Machine-learning estimates

Calculations on amorphous Si-Bi-Hf-O-N (cation ratio Si:Bi:Hf = 60:34:6, N/(N+O) = 0.48) with ML-r2SCAN with HSE06's shift (remark: a learned potential made the glass; this method failed a lab check) yield an estimated Tauc gap of 3.31 eV.
With ML-r2SCAN with HSE06's shift, we obtain for amorphous P48Ca37Si15 oxide (remark: a learned potential made the glass; this method failed a lab check) an estimated Tauc gap of 7.17 eV.
Calculations on amorphous Si-Sr-O-N (cation ratio Si:Sr = 84:16, N/(N+O) = 0.5) with ML-r2SCAN with HSE06's shift (remark: a learned potential made the glass; this method failed a lab check) yield an estimated Tauc gap of 5.00 eV.
Calculations on amorphous NbBaO$_{x}$ (Nb:Ba = 67:33) with ML-r2SCAN with HSE06's shift (remark: a learned potential made the glass; this method failed a lab check) yield an estimated Tauc gap of 4.57 eV.